Compound  Space group  Method  Average hole effective mass [m₀]
Ba2CdO2Br2  #12  ML-r²SCAN+rVV10, averaged at 300 K  4.0